Task: estimate the ML-r²SCAN with HSE06 band edges result for I vacancy in SrI2·2H2O in C2/c (remark: further charges may be stable).
Answer: transition level above valence band (0/-1) 4.22 eV

Task: estimate the ML-HSE06 hybrid DFT result for a missing In atom in monoclinic potassium beryllium indium fluoride KBeInF₄ in P2₁/m (remark: further charges may be stable).
Answer: transition level above valence band (0/-1) 1.11 eV

Task: estimate the ML-r²SCAN with HSE06 band edges result for a C-on-P substitution in orthorhombic ordered Ga₀.₂Al₀.₈P in Imm2 (remark: further charges may be stable).
Answer: transition level above valence band (0/-1) 0.06 eV

Q: What does ML-HSE06 hybrid DFT give for a Co-on-Sn substitution in monoclinic CdCu₂S₂Se₂Sn in C2 (remark: further charges may be stable)?
A: The transition level above valence band (0/-1) is 0.07 eV.

Q: What does ML-DD-RSH-CAM give for a N-on-S substitution in monoclinic CuLaSTe in P2₁/c (remark: further charges may be stable)?
A: The transition level above valence band (0/-1) is 0.00 eV.

Q: What does ML-HSE06 hybrid DFT give for a W-on-Nb substitution in orthorhombic NbO₄Sb in Pna2₁ (remark: further charges may be stable)?
A: The transition level above valence band (0/-1) is 3.32 eV.

Task: estimate the ML-HSE06 hybrid DFT result for a Ge-on-Zn antisite defect in orthorhombic GeO₃SrZn in Pma2 (remark: further charges may be stable).
Answer: transition level above valence band (0/-1) 3.28 eV

Q: What does ML-DD-RSH-CAM give for N on S's site in Cu2HgSiS4 in Pmn21 (remark: further charges may be stable)?
A: The transition level above valence band (0/-1) is 1.28 eV.

Q: What does ML-r²SCAN with HSE06 band edges give for a N-on-Se substitution in tetragonal copper gallium selenide CuGaSe₂ in I4̄2d (remark: further charges may be stable)?
A: The transition level above valence band (0/-1) is 0.05 eV.

Task: estimate the ML-r²SCAN+rVV10 with HSE06 band edges result for an As-on-Se substitution in tetragonal AlSbSe₄ in P4̄2c (remark: further charges may be stable).
Answer: transition level above valence band (0/-1) 1.09 eV

Task: estimate the ML-r²SCAN+rVV10 with HSE06 band edges result for an As-on-S antisite defect in triclinic As₂S₃ in P1̄ (remark: further charges may be stable).
Answer: transition level above valence band (0/-1) 1.33 eV

Task: estimate the ML-DD-RSH-CAM result for S vacancy in Nd3BeCrS7 in P63 (remark: further charges may be stable; 4f levels left out).
Answer: transition level above valence band (0/-1) 2.40 eV